Machine-learning estimates, not calculations

2H-WS2 in P63/mmc, interstitial C next to interstitial Cu | estimated hybrid DFT (HSE06) | association energy (positive if bound) for C_i^0 + Cu_i^+ -> (C_i–Cu_i)^+ 0.89 eV
beta-Ga2O3, Si_Ga–C_Ga complex | ML-estimated hybrid DFT (HSE06) | association energy (positive if bound) for neutral pair from neutral constituents 0.33 eV